Values estimated by a neural network for materials that may not exist (not first-principles results).

When ZrZnO3 (#7) is calculated with ML-r2SCAN, the effective mass (holes) is 2.8 m_e. We ran ML-r2SCAN on AgF2 (#64) and found that its effective mass (holes) is 2.9 m_e. When UCaLiS4 (#74) is calculated with ML-r2SCAN+rVV10, without spin-orbit coupling, averaged at 300 K, over all directions, the average effective mass of holes is 6 m_e. We ran ML-r2SCAN+rVV10 on Zn4TeSe3 (#25) and found that its effective mass (holes) is 0.5 m_e. We ran ML-r2SCAN+rVV10 on PdIrF8 (#156) and found that its effective mass (holes) is 13 m_e. We ran ML-r2SCAN+rVV10 on Rb2Cs4As6Se3 (#65) and found that its effective mass (holes) is 1.5 m_e. When Ag2SrSiF8 (#10) is calculated with ML-r2SCAN, the effective mass (holes) is 9 m_e. We ran ML-r2SCAN+rVV10 on Rb2AsH (#63) and found that its effective mass (holes) is 2.6 m_e.